Learned estimates of DFT results for materials that may not exist (not simulated directly):

ML-r²SCAN run on Ru4Sc3Ta (1 0 0) [I4/mmm] finished: electron work function = 4.17 eV
ML-r2SCAN+rVV10 run on Au3Ba2GaSb4 [P-4m2] finished: bulk elastic modulus = 65 GPa
ML-r2SCAN+rVV10 run on GdCu2ICl4 [P312], (11-22) surface finished: ionization energy = 5.75 eV
ML-r²SCAN run on As2Er2Rh (10-11) [P6_3/mmc] finished: electron work function = 3.76 eV
ML-r2SCAN with HSE06 band edges run on YZn3 contact to BP(110) (remark: this method failed a lab check) finished: n-type Schottky barrier height = 1.33 eV
ML-r2SCAN+rVV10 run on S-Ge-In-Te glass (9 at.% Ge, 9 at.% In and 3 at.% Te, balance S) (remark: a learned potential made the glass) finished: formation energy = -0.13 eV per atom
ML-r²SCAN run on CsH6MgNaRu [P-3m1], at 300 K finished: lattice thermal conductivity without isotope scattering = 3.5 W/m-K
ML-r²SCAN run on C4Cu2GeSc2Zn [P1] finished: bulk elastic modulus = 141 GPa
ML-r²SCAN run on crystalline Nb3TiN4 on amorphous Al2O3 (remark: a learned potential made the glass; this method failed a lab check) finished: EWF = 3.77 eV
ML-r2SCAN+rVV10 run on Se-Sb-As glass (34 at.% Sb and 4 at.% As, balance Se) (remark: a learned potential made the glass) finished: formation energy = -0.16 eV per atom
ML-r²SCAN run on BiGeLaS5 [C2/c] finished: predicted energy gap = 1.76 eV
ML-r2SCANh run on KCaTiTaO6 [Pc] (remark: without LO-TO splitting) finished: highest optical phonon frequency at Γ = 905 cm^-1